Ba5Ge3O11 (#2), Sn at the Ge position / an ML model of the study of a defect (r2SCAN, against HSE06's band edges, with one trapped carrier's self-interaction removed) (remark: further charges may be stable) / defect's formation energy in mid-gap, under the growth that favours it: 0.83 eV
Bi14Mo5O36 (#5), Co at an interstitial site / an ML model of the study of a defect (r2SCAN, against HSE06's band edges) (remark: further charges may be stable) / defect's formation energy in mid-gap, under the growth that favours it: 0.88 eV